# Predictions of a model fitted to DFT for materials that may not exist (not first-principles results)

ML-r2SCAN+SOC run on Mg8Cs14Si3Ge7 (P1) finished: CB spin splitting = 0.5 meV
ML-r2SCAN run on Y2CaN (Pm-3m) finished: intensity reflection coefficient at 633 nm = 46.6 %